Estimated by a model fitted to DFT

* sinoite (Si2N2O), Cl_O substitutional defect next to an empty O lattice site: ML-HSE06 pair binding energy at total charge -2 0.06 eV
* β-Ga2O3, complex of Ti replacing a Ga atom and substitutional W on the Ga sublattice: ML-estimated HSE06 complex binding energy, Ti_Ga(+1) + W_Ga(+2) → Ti_Ga–W_Ga(+3) -0.68 eV
* HfZrO4 [Pc], B on the Zr sublattice and a vacant Hf site on neighbouring sites, an ordered alloy: estimated HSE06 binding energy (attraction positive) for B_Zr(-1) + v_Hf(-1) → B_Zr–v_Hf(-2) 0.78 eV
* tungstenite (WS2) [P63/mmc], K on W's site next to Se on S's site: ML-estimated HSE06 binding energy, neutral complex from neutral partners 0.26 eV
* wurtzite AlN, zinc replacing an aluminum atom beside silver on the aluminum site: ML-estimated HSE06 binding energy of the -1 complex 0.27 eV
* α-Al2O3, nearest-neighbour pair of substitutional P on the O site and substitutional As on the Al site: surrogate HSE06 binding energy with the Fermi level at the valence band's top -2.26 eV
* zinc-blende ZnSe, C interstitial paired with interstitial H: ML-estimated HSE06 pair binding energy (C_i(0) + H_i(-1) → C_i–H_i(-1)) 1.44 eV
* zinc-blende GaAs, complex of Y in place of one Ga atom and an extra, interstitial Cr atom: ML-estimated HSE06 energy gain upon Y_Ga(0) + Cr_i(+2) → Y_Ga–Cr_i(+2) 0.23 eV
* diamond cubic Si [Fd-3m], Co interstitial next to Bi occupying one Si site: ML-HSE06 neutral-state association energy 0.24 eV
* monoclinic HfO2 [P21/c], W_Hf-W_Hf pair: ML-predicted HSE06 reaction energy gain for W_Hf(0) + W_Hf(0) → W_Hf–W_Hf(0) 0.17 eV
* monoclinic ZrO2, 1NN complex of a vacancy left by a missing Zr atom with a vacancy on the O sublattice: ML-predicted HSE06 binding energy (attraction positive) for v_O(+2) + v_Zr(-1) → v_O–v_Zr(+1) 1.83 eV
* rutile SnO2 [P42/mnm], single Ni interstitial next to the In-on-Sn substitution: ML-predicted HSE06 binding energy in the neutral charge state 2.81 eV
* cubic GaSb, complex of Be in place of one Ga atom and an O atom at an interstitial site: estimated HSE06 binding energy (positive if they attract) (Fermi level at the valence band's top) 0.33 eV
* bixbyite In2O3, complex of Be substituting for In and substitutional Ga on the In sublattice: ML-estimated HSE06 binding energy (positive if they attract) (between neutral defects) 0.12 eV
* wurtzite GaN, substitutional Li on the Ga site and one Ti atom in place of a host Ga atom side by side: ML-estimated HSE06 energy gain upon Li_Ga(0) + Ti_Ga(+1) → Li_Ga–Ti_Ga(+1) 0.36 eV
* α-quartz SiO2, nearest-neighbor pair of a vacancy on the silicon site and a Cd_Si substitution: ML-predicted HSE06 binding energy associated with Cd_Si(-1) + v_Si(0) → Cd_Si–v_Si(-1) 2.73 eV